Machine-learning estimates, not calculations

CuAu-I ordered As2GaIn (P-4m2, no. 115), Al_In–Hf_Ga complex, long-range-ordered alloy | estimated HSE | association energy (energy cost of separating the pair) for (Al_In–Hf_Ga)^+1 from Al_In^0 + Hf_Ga^+1: -0.01 eV
zinc-blende InP (F-43m), Te on P's site next to interstitial Mn | ML-predicted HSE | association energy (energy cost of separating the pair) for (Te_P–Mn_i)^+2 from Te_P^+1 + Mn_i^+1: -0.28 eV
Ge, Sn_Ge–C_i complex | ML-predicted HSE | association energy (energy cost of separating the pair) for neutral defects: 0.22 eV
monoclinic ZrO2 (P21/c), S on O's site next to Sr on Zr's site | estimated HSE | association energy (energy cost of separating the pair) for (S_O–Sr_Zr)^+4 from S_O^+4 + Sr_Zr^0: 2.93 eV
monoclinic Ga2O3, F_i–O_i complex | surrogate HSE | association energy (energy cost of separating the pair) for (F_i–O_i)^+1 from F_i^0 + O_i^+1: 0.63 eV
zinc-blende SiGe (F-43m), B on Si's site next to interstitial Li, an ordered alloy | ML-estimated HSE | association energy (energy cost of separating the pair) for neutral defects: 1.46 eV
hafnon (HfO4Si), Sc_Hf–Ni_i complex | ML-estimated HSE | association energy (energy cost of separating the pair) for neutral defects: 3.85 eV
TeZn, P_Te–Sr_Zn complex | surrogate HSE | association energy (energy cost of separating the pair) for (P_Te–Sr_Zn)^-1 from P_Te^-1 + Sr_Zn^0: 0.29 eV
OZn, Si_Zn–Be_i complex | ML-HSE | association energy (energy cost of separating the pair) for (Si_Zn–Be_i)^+4 from Si_Zn^+2 + Be_i^+2: -1.74 eV
AsGa, In_Ga–Nb_Ga complex | ML-estimated HSE | association energy (energy cost of separating the pair) for EF at midgap: 0.05 eV
diamond (C), Ge_C–Pd_C complex | ML-estimated HSE | association energy (energy cost of separating the pair) for (Ge_C–Pd_C)^0 from Ge_C^0 + Pd_C^0: -0.22 eV
GaP, Mg_Ga–O_P complex | ML-estimated HSE | association energy (energy cost of separating the pair) for EF at the VBM: 1.37 eV
AlN, Ga_Al–Ga_N complex | ML-predicted HSE | association energy (energy cost of separating the pair) for (Ga_Al–Ga_N)^0 from Ga_Al^0 + Ga_N^0: 0.32 eV
Si, Ni_i–Si_i complex | ML-predicted HSE | association energy (energy cost of separating the pair) for (Ni_i–Si_i)^+2 from Ni_i^0 + Si_i^+2: 0.45 eV
bixbyite In2O3 (Ia-3, no. 206), Sn_In–Li_i complex | ML-estimated HSE | association energy (energy cost of separating the pair) for (Sn_In–Li_i)^+2 from Sn_In^+1 + Li_i^+1: -0.35 eV
GaN, Co_i–Co_i complex | estimated HSE | association energy (energy cost of separating the pair) for EF at the CBM: 0.12 eV
hexagonal La2O3 (P-3m1), C on O's site next to C on O's site | ML-estimated HSE | association energy (energy cost of separating the pair) for (C_O–C_O)^-2 from C_O^-1 + C_O^-1: 1.62 eV
polar orthorhombic HfO2 (Pca2_1, no. 29), Ca_Hf–Si_Hf complex | ML-estimated HSE | association energy (energy cost of separating the pair) for neutral defects: 1.41 eV
4H-CSi (P6_3mc, no. 186), Sb_C–Sc_Si complex | ML-HSE | association energy (energy cost of separating the pair) for neutral defects: 3.31 eV
BN (F-43m, no. 216), Si_N–Fe_i complex | ML-predicted HSE | association energy (energy cost of separating the pair) for (Si_N–Fe_i)^+2 from Si_N^+1 + Fe_i^+1: 1.52 eV
cuprite (Cu2O), Zn_Cu–Fe_i complex | estimated HSE | association energy (energy cost of separating the pair) for (Zn_Cu–Fe_i)^+2 from Zn_Cu^+1 + Fe_i^+1: -0.32 eV
anatase O2Ti (I4_1/amd, no. 141), As_O–Fe_Ti complex | surrogate HSE | association energy (energy cost of separating the pair) for (As_O–Fe_Ti)^+6 from As_O^+7 + Fe_Ti^-1: 1.28 eV
rhombohedral LaAlO3 (R-3c), Ge on Al's site next to Li on Al's site | estimated HSE | association energy (energy cost of separating the pair) for (Ge_Al–Li_Al)^+3 from Ge_Al^+1 + Li_Al^+2: -0.12 eV
α-Al2O3 (R-3c, no. 167), Fe_Al–H_i complex | ML-HSE | association energy (energy cost of separating the pair) for (Fe_Al–H_i)^0 from Fe_Al^-1 + H_i^+1: 1.23 eV
GaInO4Zn (P2/m, no. 10), Al_Zn–Ta_Zn complex, long-range-ordered alloy | ML-predicted HSE | association energy (energy cost of separating the pair) for (Al_Zn–Ta_Zn)^+4 from Al_Zn^+1 + Ta_Zn^+3: -0.81 eV
MgO, Al_Mg–Se_O complex | estimated HSE | association energy (energy cost of separating the pair) for (Al_Mg–Se_O)^+2 from Al_Mg^+1 + Se_O^+1: -0.23 eV
CdTe, v_Te–N_i complex | ML-predicted HSE | association energy (energy cost of separating the pair) for (v_Te–N_i)^+1 from v_Te^+2 + N_i^-1: 1.51 eV
zinc-blende AlAs (F-43m), Cu on Al's site next to Sc on Al's site | ML-HSE | association energy (energy cost of separating the pair) for neutral defects: 0.07 eV
GaSb, Ti_Ga–K_i complex | estimated HSE | association energy (energy cost of separating the pair) for (Ti_Ga–K_i)^0 from Ti_Ga^+1 + K_i^+1 + 2 e⁻: 0.03 eV
quartz-type GeO2, Li_Ge–Na_Ge complex | ML-estimated HSE | association energy (energy cost of separating the pair) for Fermi level at the host's own trapped hole's level: 0.54 eV
CaF2 (Fm-3m), Se on F's site next to interstitial F | ML-HSE | association energy (energy cost of separating the pair) for (Se_F–F_i)^-1 from Se_F^0 + F_i^-1: 0.82 eV
alpha-quartz O2Si, Mg_Si–Na_i complex | ML-estimated HSE | association energy (energy cost of separating the pair) for (Mg_Si–Na_i)^+2 from Mg_Si^+1 + Na_i^+1: 0.1 eV